Predictions of a model fitted to DFT for possibly hypothetical materials (not simulated directly)

compound	space group	case	method	E_surf [J/m²]
Ca8B12H25(H2)	R3m	(10-14) surface	ML-r2SCAN meta-GGA	0.61
Ga16Al16As31N	Fmm2	(010) surface	ML-r2SCAN meta-GGA	0.79
BaCo3Sb2(131) slab	C2/m, no. 12	-	ML-r2SCAN meta-GGA	0.58
Mn2FeGa(031) slab	Imm2, no. 44	-	ML-r2SCAN meta-GGA	1.78
Cr4V3WSr16	P222	(211) surface	ML-r2SCAN meta-GGA	0.49
Cd2SeS(110) slab	I-42d, no. 122	-	ML-r²SCAN+rVV10	0.53
Mn3WCu8Ga4	Pm-3m	(110) surface	ML-r2SCAN meta-GGA	1.54
Rb2LiErCl6(111) slab	Fm-3m, no. 225	-	ML-r²SCAN+rVV10	0.30
Ca2ZrNi9(01-15) slab	R-3m, no. 166	-	ML-r2SCAN meta-GGA	1.71
Hf2CuFe2	C2/m	(31-1) surface	ML-r2SCAN meta-GGA	2.11
HfNi(221) slab	Pm-3m, no. 221	-	ML-r²SCAN+rVV10	2.22
LiPb3SnS4I3	P63	(11-20) surface	ML-r2SCAN meta-GGA	0.20
YInWOs3(100) slab	Fm-3m, no. 225	-	ML-r2SCAN meta-GGA	2.12
Nb2Pd2Pt(001) slab	Immm, no. 71	-	ML-r2SCAN meta-GGA	2.16
YMg3As3(0001) slab	R-3, no. 148	-	ML-r2SCAN meta-GGA	0.60
Ru3SnB(210) slab	Pm-3m, no. 221	-	ML-DFT (PBEsol)	2.33